Estimates, from a fitted model

By comparison, the ML-estimated fundamental band gap of RbGa3Se5 is 2.59 electron volts.
The ML-estimated band gap of BiSCl0.97I0.03 is 1.9 electron-volts.